Neural-network predictions for known or invented materials (not simulated directly)

| compound | functional | ΔG_seg (bulk → GB) [eV] |
|---|---|---|
| Cd in Ni at 500 K | ML-r2SCAN | -0.74 |
| lead in titanium at 400 K | ML-r2SCAN | -0.36 |
| indium in gold at 850 K | ML-r2SCAN | -0.24 |
| S in Cu at 700 K | ML-r2SCAN | -0.96 |
| B in Al at 400 K | ML-r2SCAN | -0.88 |
| bromine in molybdenum at 550 K | ML-r2SCAN | -1.76 |
| iodine in aluminum at 450 K | ML-r2SCAN | -1.81 |
| lanthanum in titanium at 500 K | ML-r2SCAN | -0.45 |